# ML estimates for real and hypothetical materials (not simulated directly)

ML-r²SCAN, from the Fermi surface gives LaPd2Bi2 (P-3m1) a mean plasma energy ħω_p of 4.0 eV.
ML-r2SCAN gives Zr5Ga3S (P63/mcm) an intraband plasma frequency of 2.3 eV.
ML-r2SCAN predicts that ScMgZn11 (C2/m) has an intraband plasma frequency of 5.4 eV.
ML-r2SCAN gives RuRh2Si4 (P3m1) an intraband plasma frequency of 5.0 eV.
ML-r2SCAN gives Ag6Pt2Ga (P63/mmc) an intraband plasma frequency of 6.0 eV.
ML-r2SCAN predicts that Ca4Eu3SnO8 (Pnma) has an intraband plasma frequency of 0.6 eV.
ML-r2SCAN gives Mg32Cu8PtRh7 (Pmmm) an intraband plasma frequency of 4.1 eV.
ML-r2SCAN gives Ru6NiIr (P4/mmm) an intraband plasma frequency of 6.0 eV.
ML-r2SCAN gives Yb3Ni (Pnma) an intraband plasma frequency of 1.7 eV.
ML-r2SCAN predicts that Ca5Bi4Au5 (Pm-3m) has an intraband plasma frequency of 3.3 eV.
ML-r2SCAN predicts that YPtCuGa2 (Cm) has an intraband plasma frequency of 5.2 eV.
ML-r2SCAN gives Mn2CoGa3Si4 (P-4m2) an intraband plasma frequency of 2.5 eV.